Estimated by a model fitted to DFT

* monoclinic LuTaO₄ (010)/tetragonal SrWO₄ (112) interface: ML-predicted r2SCAN+rVV10 work of separation 1.08 J m-2
* Pmmn TaNi3(001) on Fm-3m ErAs(100): ML-predicted r2SCAN+rVV10 work of separation 2.6 J m-2
* A-type Nd₂O₃ (0001)/rhombohedral RbLuS₂ (0001) interface: ML-predicted r2SCAN+rVV10 work of separation 0.24 J m-2
* PbFCl-type LaSF (101)/cubic BaSnO₃ (100) interface: ML-predicted r2SCAN+rVV10 work of separation 1.51 J m-2